Rough figures, taken from calculations and perturbed at random

| Compound | Space group | Case | Method | Remark | Binding energy (positive if they attract) (Fermi level at the conduction band's bottom) [eV] |
|---|---|---|---|---|---|
| 4H-SiC | P63mc | As on Si's site next to P on C's site | approximate HSE | As_Si–P_C(0) can rearrange into a lower defect | 0.01 |